ML estimates.

| crystal | symmetry | method | estimated band-gap energy [eV] |
|---|---|---|---|
| Sr3AlSi3 | C2/m | ML-r2SCAN | 0.00 |
| rhombohedral TaZn2In3CoPd21 | R-3m | ML-r2SCAN | 0.00 |